Estimates from a network trained on simulations for possibly hypothetical materials (not first-principles results)

- triclinic NbPd2Se5Y in P-1: ML-r2SCAN+rVV10 B0 57 GPa
- GaSb/In0.9375Al0.0625As0.6875Sb0.3125 interface on GaSb(001): ML-HSE06 with spin–orbit coupling (remark: this method failed a lab check) conduction-band offset (second layer minus the first layer) -0.72 eV